# Properties predicted by machine learning for possibly hypothetical materials

When the Cs$_{2}$ThTe$_{3}$ (100) surface (Pnma, orthorhombic) is calculated with ML-r2SCAN+rVV10, the ionization potential is 3.53 eV. When the MnZr(AsO$_{4}$)$_{2}$ (116) surface (I$\bar{4}$m2, tetragonal) is calculated with ML-r2SCAN+U+rVV10, the ionization potential is 6.58 eV. When the YBi$_{7}$Ge$_{6}$O$_{24}$ (10$\bar{1}$1) surface (R3, rhombohedral) is calculated with ML-r²SCAN, the ionization potential is 6.07 eV. We ran ML-r²SCAN on the Lu$_{7}$As$_{3}$Se$_{6}$ (2$\bar{1}$$\bar{1}$2) surface (P$\bar{3}$1m, trigonal) and found that its ionization potential is 4.85 eV.